A fitted model's guesses for materials that may not exist.

Compound & Symmetry & Case & Method & Remark & Result \\
\hline
Nb15Ag3Mg2 & P2/m & - & ML-r2SCAN & - & B0 136 GPa \\
niobium carbide (100) contact to 1L-PdSe2 & - & - & ML-r2SCAN+rVV10 with HSE06 band edges & this method failed a lab check & electron Schottky barrier 0.7 eV \\
PtZr on amorphous HfO2 & - & - & ML-r2SCAN & a learned potential made the glass; this method failed a lab check & metal gate effective work function 3.6 eV \\
amorphous Ti30Si31Y26Mg13 oxide & - & - & ML-r2SCAN & a learned potential made the glass & E_form -3.2 eV/atom \\
monoclinic Ru2Ga2Al7 intermetallic & Cm, #8 & - & ML-r2SCAN & - & predicted electronic band gap 0.0 eV \\
hexagonal zinc cobalt nickel boride (ZnCo3Ni3B3) & P63mc, #186 & - & ML-r2SCAN & - & B0 230 GPa \\
tetragonal tungsten hafnium nitride (WHf4N5) & I4/m, #87 & - & ML-HSE06 & - & predicted electronic band gap 0.0 eV \\
Bi & R-3m & dilute Cu solute & ML-r2SCAN+rVV10 & - & E_sol relative to the pure solute element 1.6 eV \\
tetragonal indium gold oxide (InAuO) & P4/nmm, #129 & - & ML-HSE06 & - & predicted electronic band gap 0.0 eV \\
amorphous Al67Si30Ti3 oxide & - & - & ML-r2SCAN & a learned potential made the glass & E_form -3.1 eV/atom \\
monoclinic BaLa5Bi6 intermetallic & C2/m, #12 & - & ML-r2SCAN+rVV10 & - & predicted electronic band gap 0.0 eV \\
rhombohedral cadmium magnesium telluride (CdMgTe2) & R3m, #160 & - & ML-HSE06+D3 & - & predicted electronic band gap 2.2 eV \\